Estimated by a model fitted to DFT

Calculations on the N_O-F_O complex in cubic Sc2O3 in Ia-3, No. 206 with ML-predicted HSE06 (remark: shallow levels aren't counted) yield a trap level Et − Ev (2+/+) of 1.69 eV.